ML-HSE06+SOC gives GaSb/Al0.5Ga0.5As0.4375Sb0.5625 on Al0.0625Ga0.9375Sb(001) (remark: this method failed a lab check) a ΔE_v (GaSb relative to Al0.5Ga0.5As0.4375Sb0.5625) of 0.32 eV.

ML-hybrid DFT (HSE06) gives C15H14O2 (space group P-1) an enthalpy of formation of -0.13 eV atom⁻¹.